(110) cubic Ta₃SrC surface (space group Pm3̄m)
functional: ML-r²SCAN
meta-GGA (r2SCAN) adsorption energy for *Cl: -3.1 eV

(201̄) monoclinic RbAgBiCl₆ surface (space group C2)
functional: an ML model of the study of adsorption in HSE06 (starting from r²SCAN+rVV10's structures)
CO adsorption energy (HSE06): 0.0 eV

(100) orthorhombic In₆Sn₉O₇ surface (space group Cmmm)
functional: ML-RPBE
DFT-RPBE CO adsorption energy: 0.0 eV

(100) cubic Ir₃S₄ surface (space group Fd3̄m)
functional: ML-r²SCAN
meta-GGA (r2SCAN) adsorption energy for *H: -0.6 eV

MgNb6Ga2Fe3 (space group Amm2), (151) surface
functional: ML-BEEF-vdW, on RPBE's structures
adsorption energy ΔE_N calculated with the BEEF-vdW functional: -2.1 eV

(100) monoclinic Mg₃B₆C₈ surface (space group C2/c)
functional: ML-RPBE
O adsorption energy (RPBE): -0.1 eV

Sr2Ir3PdSb4 (space group P-4m2), (001) surface
functional: ML-RPBE
O adsorption energy (RPBE): 0.1 eV

HfRu4Si3 (space group P4/mmm), (100) surface
functional: ML-r²SCAN
meta-GGA (r2SCAN) adsorption energy for *H: -0.7 eV

Y2Sc2TeS4 (space group Cm), (11-2) surface
functional: ML-RPBE
O adsorption energy (RPBE): -0.9 eV

(102) tetragonal Hf₄MnZn₃ surface (space group P4/mmm)
functional: an ML model of the study of adsorption in HSE06 (starting from r²SCAN's structures)
HSE06-calculated hydrogen adsorption energy ΔE_H: -1.2 eV

(201̄) monoclinic MnRh₂ surface (space group Cm)
functional: ML-BEEF-vdW, on RPBE's structures
adsorption energy ΔE_O calculated with the BEEF-vdW functional: -0.2 eV

(123) orthorhombic Y₃Dy₄Ga₇ surface (space group Immm)
functional: an ML model of the study of adsorption in HSE06 (starting from r²SCAN's structures)
HSE06-calculated hydrogen adsorption energy ΔE_H: -1.0 eV